Properties predicted by machine learning for materials that may not exist (not calculations):

At the ML-r²SCAN+rVV10 with HSE06 band edges level, the pyrochlore Bi$_{2}$Ru$_{2}$O$_{7}$(100)/cubic BeSe(110) contact (remark: this method failed a lab check) shows an n-type barrier height of 2.16 eV.
At the ML-r²SCAN+rVV10 level, amorphous Al82La18 oxide (remark: a learned potential made the glass) shows an E-modulus of 125 GPa.